README: all listed values are machine-learned estimates of what the stated method would give and should not be cited as calculations or measurements. Some random noise has been added.

ML-predicted HSE06 predicts the binding energy (drop in energy from two distant neutral defects to one neutral pair) for Ge at a site normally held by Si and the W_i defect in adjacent positions in the silicon lattice to be about 0.2 eV.
The entry for the Ni_i defect bound to the dopant-decorated vacancy Se3V in silicon records the ML-predicted HSE06 trap binding energy (last interstitial only, all species neutral, positive if trapped) as 1.61 eV.
In ML-predicted HSE06, the complex binding energy (sum of the two neutral formation energies minus that of the neutral pair) associated with Br at a site normally held by Ge next to the Y_Ge substitutional defect in germanium is about 3.0 eV.
Question: For a vacancy whose nearest neighbours include three Sn in germanium after capturing a single F interstitial (remark: all defects neutral), what is the incremental interstitial binding energy in ML-predicted HSE06? Answer: 1.6 eV.
Going by ML-predicted HSE06, the interstitial-to-cluster binding energy for the Li interstitial added to a vacancy whose nearest neighbours include four S in germanium (remark: all defects neutral) should be 1.3 eV.
